Machine-learning estimates, not calculations

{"compound": "IrGe4(0001) on top of MgO2H2(0001)", "method": "ML-r2SCAN+rVV10", "remark": "this method failed a lab check: work of separation", "separation work [J/m^2]": 0.35}
{"compound": "yttrium tetraboride (100) on top of tantalum hemicarbide (0001)", "method": "ML-r2SCAN+rVV10", "separation work [J/m^2]": 3.12}
{"compound": "barium metaplumbate (121) on top of cubic zirconia(110)", "method": "ML-r2SCAN+rVV10", "separation work [J/m^2]": 2}
{"compound": "neodymium monosulfide (100) on top of strontium titanate (110)", "method": "ML-r2SCAN+rVV10", "remark": "this method failed a lab check: work of separation", "separation work [J/m^2]": 1.27}
{"compound": "potassium selenide (111) on top of cubic zirconia(111)", "method": "ML-r2SCAN+rVV10", "separation work [J/m^2]": 0.3}
{"compound": "KPrO2(10-14) on top of cubic zinc sulfide (110)", "method": "ML-r2SCAN+rVV10", "separation work [J/m^2]": 0.59}
{"compound": "Ta2Se(001) on top of HfGeTe4(010)", "method": "ML-r2SCAN+rVV10", "remark": "this method failed a lab check: work of separation", "separation work [J/m^2]": 0.25}
{"compound": "thorium(100) on top of thallium bismuth sulfide (01-12)", "method": "ML-r2SCAN+rVV10", "remark": "this method failed a lab check: work of separation", "separation work [J/m^2]": 2.42}
{"compound": "Ru7B3(0001) on top of TiTc(111)", "method": "ML-r2SCAN+rVV10", "separation work [J/m^2]": 5.22}
{"compound": "NbGa3(001) on top of calcium manganite (010)", "method": "ML-r2SCAN+rVV10", "remark": "this method failed a lab check: work of separation", "separation work [J/m^2]": 2.74}
{"compound": "barium magnesium tungstate (110) on top of thorium dioxide (110)", "method": "ML-r2SCAN+rVV10", "separation work [J/m^2]": 1.12}
{"compound": "Fm-3m InTe(110) on Pnma LaGaO3(100)", "method": "ML-r2SCAN+rVV10", "remark": "this method failed a lab check: work of separation", "separation work [J/m^2]": 0.64}
{"compound": "Ga(010) on TiSi2(001) (C49 structure)", "method": "ML-r2SCAN+rVV10", "remark": "this method has passed no lab check, and failed one on pairs that react", "ideal work of separation (W_sep) [J/m^2]": 1.93}
{"compound": "rhodium silicide (110) on top of ZrRu(100)", "method": "ML-r2SCAN+rVV10", "separation work [J/m^2]": 4.47}
{"compound": "SmRh(110) on top of boron(01-12)", "method": "ML-r2SCAN+rVV10", "remark": "this method failed a lab check: work of separation", "separation work [J/m^2]": 3.65}
{"compound": "TbMg(110) on top of Ge2ON2(100)", "method": "ML-r2SCAN+rVV10", "remark": "this method failed a lab check: work of separation", "separation work [J/m^2]": 3.73}